{"formula": "β-Ga2O3(001)/RuGa interface", "xc": "ML-r2SCAN with HSE06 band edges", "remark": "this method failed a lab check", "Schottky barrier Φ_n [eV]": 0.85}
{"formula": "La3BiTe6", "sg": "No. 11", "xc": "ML-r2SCAN+rVV10", "effective mass of holes [mₑ]": 0.86}
{"formula": "hexagonal LiPd(10-10)/rhombohedral Bi2GeTe4(0001) stack", "xc": "ML-r2SCAN+rVV10 with HSE06 band edges", "remark": "this method failed a lab check", "Schottky barrier Φ_n [eV]": -0.26}
{"formula": "ThFr2Br4Cl2", "sg": "No. 2", "xc": "ML-DFT-HSE06", "predicted energy gap [eV]": 5.41}